Estimates, from a fitted model

Each compound, then its ML-estimated volume per atom [Å^3]
Cr2SiN = 10.6
B3Be4LiO9 = 8.9
gadolinium gallium hydride (GdGa2H2) = 13.9
BFe5IO11 = 11.6
CsC3O3 = 15.4
TbSiRu = 18.5
Y3As2O10 = 12.9
HoEuPH5O7 = 10.5